Estimated by a model fitted to DFT

Within ML-r2SCAN+rVV10, hexagonal V$_{2}$AlC (0001) on a tetragonal CuAu (001) substrate is found to have a work of separation of 4.1 J/m².
hexagonal MoC (11$\bar{2}$0) on a D0a TaNi$_{3}$ (010) substrate was studied in ML-r2SCAN+rVV10, where its work of separation equals 4.6 J/m².
Within ML-r2SCAN+rVV10, hexagonal Zr$_{5}$Ge$_{3}$ (10$\bar{1}$0) on a tetragonal Nb$_{5}$Se$_{4}$ (100) substrate is found to have a work of separation of 1.6 J/m².
cubic K$_{2}$SnCl$_{6}$ (111) on an InSe (0001) [P6$_{3}$/mmc] substrate was studied in ML-r2SCAN+rVV10, where its work of separation equals 0.2 J/m².